formula & theory & remark & interface separation energy [J m-2] \\
\hline
Cr(110)/Pd2Si(10−11) & ML-r²SCAN+rVV10 & this method failed a lab check & 3.3 \\
W(110)/graphite-structured C(0001) & ML-r²SCAN+rVV10 & this method failed a lab check & 0.8 \\
Ba(110)/MoN(0001) & ML-r²SCAN+rVV10 & this method failed a lab check & 2.5 \\
Na(110)/ZnF2(100) & ML-r²SCAN+rVV10 & this method failed a lab check & 1.0 \\
Tl(0001)/ZrC(001) & ML-r²SCAN+rVV10 & this method failed a lab check & 1.1 \\
Cu3Au(111)/MgWO4(010) & ML-r²SCAN+rVV10 & this method failed a lab check & 0.6 \\
CuAu(101)/NiSi(011) & ML-r²SCAN+rVV10 & this method failed a lab check & 2.6 \\
Pb(111)/LiNbO3(11−20) & ML-r²SCAN+rVV10 & this method failed a lab check & 0.4 \\
Ta(110)/TiC(001) & ML-r²SCAN+rVV10 & this method failed a lab check & 4.0 \\
Ti(0001)/LiTaO3(11−20) & ML-r²SCAN+rVV10 & this method failed a lab check & 3.1 \\
Ni(111)/OsO2(110) & ML-r²SCAN+rVV10 & this method failed a lab check & 2.5 \\
Ir(111)/BaF2(110) & ML-r²SCAN+rVV10 & this method failed a lab check & 0.5 \\
Al3Sc(111)/Ta-ended Ta2B(001) & ML-r²SCAN+rVV10 & this method failed a lab check & 3.8 \\
Rh(001)/Ta2C(01−11) & ML-r²SCAN+rVV10 & this method failed a lab check & 5.2 \\
Pt(001)/Ti-ended Ti2SC(0001) & ML-r²SCAN+rVV10 & this method failed a lab check & 6.1 \\
Ca(001)/LaOCl(001) & ML-r²SCAN+rVV10 & this method failed a lab check & 0.4 \\
Na(110) on V-ended V3Si(001) (A15 structure) & ML-r²SCAN+rVV10 & this method failed a lab check & 1.3 \\
In(101)/C54-structured TiSi2(001) & ML-r²SCAN+rVV10 & this method failed a lab check & 1.6 \\
Pd(111)/corundum-structured Al2O3(01−12) & ML-r²SCAN+rVV10 & this method failed a lab check & 1.4 \\
Co(0001)/BaF2(111) & ML-r²SCAN+rVV10 & this method failed a lab check & 0.5 \\
Sb(0001)/NbC(001) & ML-r²SCAN+rVV10 & this method failed a lab check & 0.7 \\
Bi(0001)/TaN-ended Ta2N(−12−11) & ML-r²SCAN+rVV10 & this method failed a lab check & 1.5 \\
Pd(111)/LaB6(111) & ML-r²SCAN+rVV10 & this method failed a lab check & 3.0 \\
Ir(001)/VC(110) & ML-r²SCAN+rVV10 & this method failed a lab check & 5.6 \\